- glassy ScAsTeSe (atomic ratio Sc:As:Te:Se = 10:17:18:55): ML-r2SCAN+D3 (remark: a learned potential made the glass) estimated band gap (tail states excluded) 1.4 eV